Learned estimates of DFT results for possibly hypothetical materials (not simulated directly)

When W3Si on a-ZrO2, with 4.5 interfacial O atoms per nm² is calculated with ML-r²SCAN (remark: a learned potential made the glass; this method failed a lab check), the effective work function is 4.31 eV.

When Ti3Au on amorphous ZrO2 is calculated with ML-r²SCAN (remark: a learned potential made the glass; this method failed a lab check), the effective work function is 3.80 eV.

We ran ML-r²SCAN on crystalline HfTaN2 on a-Al2O3 (remark: a learned potential made the glass; this method failed a lab check) and found that its effective work function is 4.61 eV.

When crystalline Ti3Cd on a-ZrO2 is calculated with ML-r²SCAN (remark: a learned potential made the glass; this method failed a lab check), the effective work function is 3.62 eV.

When BaOs on a-SiO2 is calculated with ML-r²SCAN (remark: a learned potential made the glass; this method failed a lab check), the effective work function is 2.83 eV.

We ran ML-r²SCAN on FeNb on a-SiO2 (remark: a learned potential made the glass; this method failed a lab check) and found that its effective work function is 3.91 eV.

We ran ML-r²SCAN on TaV on a-HfO2 (remark: a learned potential made the glass; this method failed a lab check) and found that its effective work function is 3.76 eV.

We ran ML-r²SCAN on Ta3Lu on a-ZrO2, with 4.5 interfacial O atoms per nm² (remark: a learned potential made the glass; this method failed a lab check) and found that its effective work function is 3.62 eV.

When NiSi3 on a-HfSiO4, with 2 interfacial O atoms per nm² is calculated with ML-r²SCAN (remark: a learned potential made the glass; this method failed a lab check), the effective work function is 4.41 eV.

When crystalline Ir3Ru on a-HfO2, with 4.5 interfacial O atoms per nm² is calculated with ML-r²SCAN (remark: a learned potential made the glass; this method failed a lab check), the effective work function is 5.56 eV.

When Al3Mg on a-Al2O3, with 4.5 interfacial O atoms per nm² is calculated with ML-r²SCAN (remark: a learned potential made the glass; this method failed a lab check), the effective work function is 3.32 eV.

We ran ML-r²SCAN on AlRh on a-ZrO2 (remark: a learned potential made the glass; this method failed a lab check) and found that its effective work function is 4.07 eV.

We ran ML-r²SCAN on AuNb on a-ZrO2 (remark: a learned potential made the glass; this method failed a lab check) and found that its effective work function is 4.22 eV.

We ran ML-r²SCAN on Ni3Cu on a-Al2O3 (remark: a learned potential made the glass; this method failed a lab check) and found that its effective work function is 4.37 eV.

When V3Re on a-SiO2 is calculated with ML-r²SCAN (remark: a learned potential made the glass; this method failed a lab check), the effective work function is 3.97 eV.

When Ta3Rh on a-ZrO2, with 2 interfacial O atoms per nm² is calculated with ML-r²SCAN (remark: a learned potential made the glass; this method failed a lab check), the effective work function is 3.93 eV.

When crystalline TiPbN2 on a-ZrO2 is calculated with ML-r²SCAN (remark: a learned potential made the glass; this method failed a lab check), the effective work function is 4.04 eV.

We ran ML-r²SCAN on Ga3Hf on a-Al2O3 (remark: a learned potential made the glass; this method failed a lab check) and found that its effective work function is 4.02 eV.

We ran ML-r²SCAN on Hf3Cr on a-Al2O3 (remark: a learned potential made the glass; this method failed a lab check) and found that its effective work function is 3.61 eV.

We ran ML-r²SCAN on crystalline Al3TaC4 on a-Al2O3 (remark: a learned potential made the glass; this method failed a lab check) and found that its effective work function is 3.65 eV.

We ran ML-r²SCAN on largely disordered Cd3Tl on a-HfSiO4 (remark: a learned potential made the glass; this method failed a lab check) and found that its effective work function is 4.12 eV.

When Ti3Tc on a-ZrO2 is calculated with ML-r²SCAN (remark: a learned potential made the glass; this method failed a lab check), the effective work function is 3.77 eV.

We ran ML-r²SCAN on Zn3Pt on a-ZrO2 (remark: a learned potential made the glass; this method failed a lab check) and found that its effective work function is 3.94 eV.

When Cd3Zr on a-HfO2 is calculated with ML-r²SCAN (remark: a learned potential made the glass; this method failed a lab check), the effective work function is 3.59 eV.